# ML estimates for possibly hypothetical materials

IrDyGeH (P4/nmm) was studied in ML-HSE, where its formation energy from the elements equals -0.85 eV/atom.
The dilute limit of P doping in face-centered cubic Rh was studied in ML-r²SCAN, where its solution energy referenced to the solute's elemental chemical potential equals -0.63 eV.
The (112) surface of SrCu2GeS4 (I-42m) was studied in ML-r2SCAN+rVV10, where its ionization energy equals 5.08 eV.
Within ML-RPBE, the (33-1) surface of Pt3Ir3ZrY (Cc) is found to have a DFT (RPBE) adsorption energy for O* of -0.53 eV.
Within an ML model of a dielectric-dependent hybrid with spin–orbit coupling, the KTa0.5Sb0.5O3/LaAl0.25Sc0.75O3 heterojunction, strained to KTaO3 (001) (remark: this method failed a lab check) is found to have a conduction-band offset (second layer minus the first layer) of 1.78 eV.
Within ML-r²SCAN, AgPtPdB (R3m) is found to have a bulk modulus B0 of 168 GPa.
monolayer Bi2Se3 on As(01-12) was studied in ML-r2SCAN+rVV10 with HSE06 band edges (remark: this method failed a lab check), where its n-SBH equals -0.67 eV.
a-Ga–Ge–Te–Se (4 at.% Ga, 34 at.% Ge, 31 at.% Te and 31 at.% Se) was studied in ML-r²SCAN (remark: a learned potential made the glass), where its low-frequency dielectric constant equals 17.9.
Within ML-r2SCAN with HSE06 band edges, aluminum on the beryllium site in Be2Ge2AsP3 (C2) (in the growth that favours it most) (remark: further charges may be stable) is found to have a formation energy with the Fermi level at midgap of 0.46 eV.
Within ML-r²SCAN, Ni40IrY7Si8 (R-3) is found to have a bulk modulus B0 of 178 GPa.
a-Si-Ca-O-N (cation ratio Si:Ca = 97:3, N/(N+O) = 0.4) was studied in ML-r2SCAN+rVV10 (remark: a learned potential made the glass), where its Young's modulus E equals 136 GPa.
Within ML-r²SCAN, AuNi8Ca3 (R3m) is found to have an estimated VBM–CBM gap of 0.00 eV.
Within ML-r2SCAN+rVV10, a neutral vacancy on the aluminum sublattice in Al2GeSiTe6 (P31m) (Al-rich) is found to have a formation enthalpy of 2.24 eV.
a-SiN (atomic ratio Si:N = 51:49, mass density 2.818 g cm⁻³) was studied in ML-r2SCAN+rVV10 (remark: a learned potential made the glass), where its energy of formation equals -0.84 eV/atom.
amorphous titanium zirconium oxide (Ti0.79Zr0.21O2) was studied in ML-r²SCAN (remark: a learned potential made the glass), where its low-frequency dielectric constant equals 30.2.
Y2RhIrW2O12 (Pc) (at 300 K) was studied in ML-r²SCAN, where its isotope-pure lattice thermal conductivity (LTC) equals 6.0 W/m-K.